Throughout this document, values are a machine-learned model's estimates of what the named functional would produce, not calculations or measurements. Some random noise has been added.

For Sn(100) in contact with NbO(110) (niobium monoxide structure) across an interface containing an amount of C equivalent to 0.94 ML (remark: this method has passed no lab check, and failed one on pairs that react), the ML-r2SCAN+rVV10 separation energy per unit area (after relaxation, impurity kept on the side that minimizes the energy) is 1.3 J/m2.
For Sn(100) on TiSi2(010) (C49 structure) with an amount of B equivalent to 1/4 ML between them (remark: this method has passed no lab check, and failed one on pairs that react), the ML-r2SCAN+rVV10 work of separation (relaxed separated slabs minus the joined interface, per unit area, with the impurity on its preferred side) is 1.52 J/m2.
According to ML-r2SCAN+rVV10, the relaxed separation work (lower of the values for leaving the impurity on the film or on the substrate) for Sc2O3(110) (bixbyite structure) coated with Mo(110), with S at 1 monolayer coverage at the boundary (remark: this method failed a lab check: a work of adhesion's change between two substrates) equals about 0.48 J/m².
Here the relaxed work of separation (impurity left on the energetically preferred surface) for Cd(0001) bonded to Mo-ended cubic perovskite-type SrMoO3(001) with 1/2 ML of F in between (remark: not checked against measurements) is given by ML-r2SCAN as 0.2 J/m2.
The relaxed work of adhesion for a film of Ni(001) on TiO2-ended SrTiO3(001) (cubic perovskite structure) with H at 2.6 atoms per nm² at the interface (remark: not checked against measurements), according to ML-r2SCAN, is about 1.22 J/m2.
Within ML-r2SCAN+rVV10, the work of separation (relaxed, with the impurity staying on whichever surface gives the lower energy) for Al(111) in contact with Zr-ended ZrB2(0001) (aluminium diboride structure) across an interface containing B at a dose of 9.9e14 cm^-2 (remark: this method has passed no lab check, and failed one on pairs that react) comes to 4.28 J/m2.
The table lists the ML-r2SCAN work of separation (relaxed, with the impurity staying on whichever surface gives the lower energy) for the Sb(0001)/C-ended W2C(110) (ζ-Fe2N structure) stack with O at a dose of 1.0e15 cm^-2 between the layers (remark: not checked against measurements) as about 0.05 J/m2.
System: the In(101)/SiO2(101) (α-cristobalite structure) interface after the addition of F at an areal density of 12.2 nm^-2 (remark: not checked against measurements); functional: ML-r2SCAN; interfacial work of separation: 0.0 J/m2.
Based on ML-r2SCAN, the separation energy per unit area (after relaxation, impurity kept on the side that minimizes the energy) for Co(0001) deposited over 9.3e14 atoms/cm² of Cl on rutile-type TiO2(101) (remark: not checked against measurements) is estimated at 0.0 J/m².
If ML-r2SCAN+rVV10 is used for the Ru(0001)/litharge-type PbO(001) boundary decorated with 1/3 ML of Cl (remark: this method failed a lab check: a work of adhesion's change between two substrates), the resulting interfacial work of separation (both surfaces relaxed, impurity retained by the one that binds it more strongly) is 0.4 J/m².
